Properties predicted by machine learning for real and hypothetical materials.

NaCa2CuP2O8 [No. 2] by ML-HSE06 hybrid DFT -> predicted energy band gap 4.4 eV
Ra4ZrGe2SnO12 [No. 166] by ML-HSE06 hybrid DFT -> predicted energy band gap 3.6 eV
MgMnV(BO3)2 [No. 10] by ML-DD-r2SCANH with spin-orbit coupling -> predicted energy band gap 4.7 eV
AgSc31Se32S16 [No. 2] by ML-GW (G0W0 from r2SCAN) -> predicted energy band gap 1.1 eV
CsAl2Cu3Bi6Se12 [No. 63] by ML-GW (G0W0 from r2SCAN) -> predicted energy band gap 0.8 eV
Hf3Si3Mo3As3C2 [No. 140] by ML-HSE06 hybrid DFT -> predicted energy band gap 0.0 eV
BaAcNbWO6 [No. 216] by ML-HSE06 hybrid DFT -> predicted energy band gap 0.1 eV
NiSb2Te5 [P-3m1] by ML-HSE06 hybrid DFT -> predicted energy band gap 0.0 eV
Ba6TeAs4Se5S3 [No. 187] by ML-HSE06 hybrid DFT -> predicted energy band gap 1.3 eV
BeGeAs2 [P21] by ML-HSE06 hybrid DFT -> predicted energy band gap 1.0 eV
Si9Ni2Pt3 [No. 1] by ML-HSE06 hybrid DFT -> predicted energy band gap 0.0 eV
CsMnCrF6 [No. 74] by ML-HSE06 hybrid DFT -> predicted energy band gap 3.8 eV